Estimated by a model fitted to DFT

| Compound | Functional | Remark | W_sep [J m⁻²] |
|---|---|---|---|
| TbMg(100) on top of LaZn5(10-10) | ML-r2SCAN+rVV10 | - | 2.5 |
| NiSb(10-10) on top of ZrN(100) | ML-r2SCAN+rVV10 | - | 1.39 |
| Fm-3m BaSe(100) on R-3m ScAlCO(01-12) | ML-r2SCAN+rVV10 | - | 0.5 |
| Tl(0001) on B-ended MoB2(0001) (rhombohedral MoB2 structure) | ML-r2SCAN+rVV10 | this method has passed no lab check, and failed one on pairs that react | 1.53 |
| P-421c Pd4S(100) on P21/c Pb2O3(100) | ML-r2SCAN+rVV10 | this method failed a lab check: work of separation | 1.53 |
| Cu2GeSe3(010) on top of GaAs(110) | ML-r2SCAN+rVV10 | - | 1.42 |
| B-terminated ScB2(0001)–Ir(111) interface | ML-r2SCAN+rVV10 | this method has passed no lab check, and failed one on pairs that react | 5.22 |
| ScSi(001) on top of SrTiO3(100) | ML-r2SCAN+rVV10 | this method failed a lab check: work of separation | 1.55 |
| Nb6C5(11-1) on top of PtGe(001) | ML-r2SCAN+rVV10 | - | 3.04 |
| MgAg(100) on top of YSe(100) | ML-r2SCAN+rVV10 | - | 1.02 |
| Pd2Si(0001) on top of TaN(11-20) (P-6m2) | ML-r2SCAN+rVV10 | - | 3.28 |
| SrZnO2(001) on top of NiFe2O4(100) [spinel (110)] | ML-r2SCAN+rVV10 | - | 1.93 |